| compound | space group | case | functional | remark | result |
|---|---|---|---|---|---|
| CsCl(110) (Pm$\bar{3}$m)/ZrN(100) (Fm$\bar{3}$m), lattice match 2 | - | - | ML-r²SCAN+rVV10 | this method failed a lab check | interface separation energy 0.45 J/m² |
| Ir$_3$Sb$_2$Te$_6$ | R$\bar{3}$, rhombohedral | - | ML-r²SCAN | - | estimated band gap 0.00 eV |
| NbSn$_2$ on a GaN(000$\bar{1}$) substrate | - | - | ML-r²SCAN with HSE06 band edges | this method failed a lab check | n-SBH 1.57 eV |
| Mg2TaSi6Sb11 | P4bm | - | ML-r²SCAN | - | bulk modulus B$_0$ 44.2 GPa |
| Pd4Au5Zn | P4/mmm | (110) surface | ML-r²SCAN | - | γ$_{surf}$ 1.23 J/m² |
| RbPdSc | P-3m1 | (11-20) surface | ML-LDA | - | electron work function 2.73 eV |
| Mn$_4$Nb$_2$V$_4$In$_3$GeC$_3$ | P2$_1$/m, monoclinic | - | ML-r²SCAN | - | Drude plasma frequency 1.86 eV |
| ScPtP | P$\bar{6}$m2, hexagonal | one platinum and one scandium atom with their lattice sites swapped, charge: 0 | ML-r²SCAN | - | swap energy ΔE$_{swap}$ for two nearby atoms 4.92 eV |
| a-Al$_2$O$_3$–W$_3$Hf interface, interfacial oxygen 4.5 nm⁻² | - | - | ML-r²SCAN | a learned potential made the glass; this method failed a lab check | effective work function 4.14 eV |
| Ti$_{14}$W$_4$B$_4$C$_{17}$ | R$\bar{3}$m, rhombohedral | - | ML-r²SCAN | - | shear modulus 219 GPa |
| a-Al$_2$O$_3$–largely disordered Mo$_3$Ru interface, interfacial oxygen 7 nm⁻² | - | - | ML-r²SCAN | a learned potential made the glass | unrelaxed W$_{sep}$ 1.98 J/m² |
| Ba$_2$NbO$_3$N(0 0 1) surface | Cmcm, orthorhombic | from the bulk band edges | ML-r²SCAN | - | ionization potential (IP) 3.57 eV |
| Y$_2$CrC$_2$ | C2/m, monoclinic | - | ML-r²SCAN | - | bulk modulus B$_0$ 113 GPa |
| Ti$_4$P$_3$ on a ZnO(000$\bar{1}$) substrate | - | - | ML-r²SCAN with HSE06 band edges | this method failed a lab check | n-SBH 0.10 eV |
| ML ZrNCl contacted by Pb(100) | - | - | ML-r²SCAN+rVV10 | - | unrelaxed work of adhesion 0.28 J/m² |
| C$_{11}$H$_{13}$N$_2$S$_5$PZn | P2$_1$, monoclinic | - | ML-r²SCAN+rVV10 | - | conduction-band effective mass 6.0 m_e |